A fitted model's guesses for possibly hypothetical materials (not calculations).

At the ML-HSE06 hybrid DFT level, Zr3CaBa2P2O14 [P1] shows a predicted bandgap energy of 5.54 eV.
According to ML-GW (G₀W₀@r2SCAN), KGe2P3 [C2/c] has a predicted bandgap energy of 1.69 eV.